About these data: all values are estimated by a machine-learned model of the named method and are neither calculated nor measured. Some random noise has been added.

ML-predicted r2SCAN puts the interface segregation energy for an interstitial Al atom at the boundary between Si(110) and a film of NiSi2 (remark: an idealized interface) at -0.7 eV.
Result for rutile GeO2 containing substitutional P on the Ge site and Be at a site normally held by Ge as nearest neighbours, ML-predicted HSE06 level, binding energy (energy released when two neutral defects form a neutral pair): about 3.6 eV.
Q: What is the ML-predicted HSE06 defect binding energy (pair and separate parts all uncharged, positive means bound) for SiGe, ordered as zinc blende (the real alloy is random) with a single Cr atom replacing Ge sitting right next to an interstitial Ta atom? A: about 2.8 eV.
Note that the ML-predicted HSE06 pairing energy (isolated neutral defects minus neutral pair, positive if bound) for the nearest-neighbour pair of the La-on-In substitution and Sb substituting for In in crystalline InGaZnO4, with Ga and Zn ordered in rows is about 0.48 eV.
If ML-predicted HSE06 is used for the nearest-neighbour configuration of Zn at an interstitial site and one Cd atom in place of a host Be atom in wurtzite BeO, the resulting neutral complex binding energy is about 0.6 eV.
Checked the ML-predicted r2SCAN segregation energy for the B_i defect where Zn (hcp) meets Si(001) (remark: an idealized interface) and got -2.3 eV.
Our ML-predicted HSE06 estimate of the capture energy (drop in energy on adding one neutral interstitial to the neutral cluster) for Hf at an interstitial site added to a monovacancy with four N substituted in its first shell in Ge is about 3.9 eV.
For a system consisting of the Cr_i defect added to a single N4V defect in silicon (remark: all defects neutral), the ML-predicted HSE06 binding energy of the added interstitial is 0.25 eV.
Question: For a layer of Au(001) on a substrate of CrB-type TaB(101) with 3.8e14 F atoms per square centimetre sandwiched between them (remark: not checked against measurements), what is the work of adhesion (energy per area to part the interface into relaxed surfaces, leaving the impurity where the energy is lower) in ML-predicted r2SCAN? Answer: 1.30 J/m2.
The entry for a single Bi atom replacing Si at the Si(001) face beneath a layer of amorphous Hf0.5Zr0.5O1.45N0.36 (remark: an idealized interface; a learned potential made the glass) records the ML-predicted r2SCAN segregation energy (best interface site versus semiconductor bulk, negative values favour pile-up) as -1.3 eV.
For the relaxed work of separation (impurity left on the energetically preferred surface) for Ir(111) bonded to A-type sesquioxide-type La2O3(0001) with S impurities at 1.1e15 cm⁻² in between (remark: not checked against measurements), the ML-predicted r2SCAN value is 0.3 J/m2.
Based on ML-predicted r2SCAN, the work of separation after relaxation for Au(111) deposited over 11.3 atoms/nm² of C on Ti-ended 211 MAX-type Ti2SC(0001) (remark: not checked against measurements) is estimated at about 0.49 J/m².
Modelling In occupying one Ga site in the first coordination shell of the Si_O substitutional defect in β-Ga2O3 with ML-predicted HSE06, one finds that the binding energy (energy released when two neutral defects form a neutral pair) is -0.23 eV.
